Surrogate-model predictions (not first-principles results).

Formula; Symmetry; Method; Result
WO2F2; R-3m; ML-HSE06; estimated energy gap including spin-orbit interaction 4.6 eV
Ca3Ni4Ag8As7; Pmm2; ML-r2SCAN; density ρ 7.2 g/cm^3
C6H14ClNO5; P21; ML-r2SCAN+rVV10; Poisson ratio 0.32
MgBi2; I4/mmm; ML-r2SCAN+rVV10; width of the hyperbolic frequency range 0.02 eV
Gd2BeSn2; C2/c; ML-r2SCAN; width of the hyperbolic frequency range 0.00 eV
Zr12ZnBi3; P4/mmm; ML-r2SCAN; Poisson ratio 0.31
ZnH2Te2O8; P21/c; ML-r2SCAN; phonon free energy Fph(600 K) 7 meV per atom
FeAl2Se3Te; P1; ML-r2SCAN; elastic constant C13 29 GPa